amorphous Ca79Si15Y6 oxide / ML-r²SCAN+rVV10 (remark: a learned potential made the glass) / volumetric mass density 3.1 g/cm³